Rough figures, taken from calculations and perturbed at random

Compound & Symmetry & System & Method & Remark & Pairing energy (isolated defects minus complex) for ($\mathrm{V_{B}}$–$\mathrm{V_{N}}$) (q = +1) formed from $\mathrm{V_{B}}$ (q = 0) + $\mathrm{V_{N}}$ (q = +1) [eV] \\
\hline
h-BN & P63/mmc & vacancy of B next to a vacancy of N & approximate HSE06 & the host may rearrange around v_B–v_N(+1); v_B can rearrange into a lower defect & 3.64 \\